Estimates for ideal, clean interfaces

## TiSi2(001) (Fddd) on top of AgCoO2(0001)
surrogate r2SCAN+rVV10 results
remark: this method failed a lab check: work of separation
work of separation W_sep: 2.3 J m-2

## V3Sb(110) on top of Nb(110)
surrogate r2SCAN+rVV10 results
work of separation W_sep: 4.7 J m-2

## La(111) in contact with Ga-ended 211 MAX-structured Ti2GaC(0001)
surrogate r2SCAN+rVV10 results
remark: this method has passed no lab check, and failed one on pairs that react
work of separation W_sep: 2.7 J m-2

## Sn(100) in contact with ilmenite-structured ZnTiO3(0001)
surrogate r2SCAN+rVV10 results
remark: this method failed a lab check: a work of adhesion's change between two substrates
work of separation W_sep: 0.6 J m-2